Within ML-r2SCAN, K21Zr3Ga7Pb2S29 (space group P21/c, #14) is found to have a r2SCAN electronic dielectric constant of 4.08.

AgTiO3 (space group P-1, #2) was studied in ML-HSE06, where its predicted E_g equals 1.52 eV.

Within ML-r²SCAN+rVV10, ErScMnNi2O6 (space group P21, #4) is found to have a hole effective mass m_p* of 6.6 mₑ.

Within ML-r²SCAN+rVV10, AgCrF4 (space group P-1, #2) (remark: without LO-TO splitting) is found to have a top zone-centre optical mode of 596 cm⁻¹.

a Ni (001) coating on 4H-type SiC (10−10) was studied in ML-r²SCAN+rVV10 with HSE06 band edges, where its n-type SBH equals 1.78 eV.

Within ML-r2SCAN, the 4H-SiC (000-1)–CuAl interface is found to have a specific interfacial energy of 1.97 J m⁻².

Within ML-PBEsol, SrMgAg4In2 (space group R-3m) is found to have a modulus of elasticity in shear of 19.3 GPa.

a Mn4Co3(010) slab (space group P1, #1) was studied in ML-r2SCAN, where its surface formation energy equals 2.19 J m⁻².

Zr3Ta2Ti3Si2B14 (space group Cmcm, #63) was studied in ML-r2SCAN, where its compression modulus equals 250 GPa.

Within ML-r2SCAN, amorphous Si65Y30Al5 oxynitride with 40% N (remark: a learned potential made the glass) is found to have a formation energy E_f of -2.39 eV per atom.

Within ML-r2SCAN, Fe9CoNb4 (space group R-3m, #166) is found to have a predicted E_g of 0.00 eV.

Within ML-r²SCANh, TlAl3N4 (space group Cm, #8) is found to have an ε_s of 10.2.

Within ML-r2SCAN, Ti3Pt2CoInSn2 (space group Imm2, #44) is found to have a modulus of elasticity in shear of 61 GPa.

Within ML-r2SCAN, KTl3Mg2B4O10 (space group P-1, #2) is found to have a predicted E_g of 3.32 eV.

Within ML-r2SCAN, Cd7Ag6Cl8F12 (space group P-1) is found to have a compression modulus of 54 GPa.

Within ML-r2SCAN, Pt12Zn3Ge (space group P4/mmm) is found to have a Drude plasma frequency of 4.51 eV.

Ru3Be on amorphous ZrO2 with 2 O/nm² between them was studied in ML-r2SCAN (remark: a learned potential made the glass; this method failed a lab check), where its effective work function equals 4.48 eV.

Within ML-r²SCAN+U, Mn5(PO4)2(P2O7)2 (space group P21/c, #14) is found to have a compression modulus of 73 GPa.

Within ML-r²SCAN+U, a LiLa4CoO8(010) slab (space group Cmmm, #65) is found to have a surface formation energy of 1.03 J m⁻².

RbTlB2Br8 (space group R-3) was studied in ML-r²SCAN+rVV10, where its hole effective mass m_p* equals 4.4 mₑ.

a TlNa(TeO4)2(11-4) slab (space group C2/m, #12) was studied in ML-r2SCAN, where its surface formation energy equals 0.53 J m⁻².

Within ML-r2SCAN, the (101) surface of Sc4YTe (space group Pnma) is found to have a surface formation energy of 1.01 J m⁻².

Within ML-r2SCAN, La2NbPt7P3 (space group I-4m2, #119) is found to have a ΔE_f of -1.08 eV per atom.

BaSn(PO4)2 (space group C2/m, #12) was studied in ML-r2SCAN, where its electron effective mass equals 0.66 mₑ.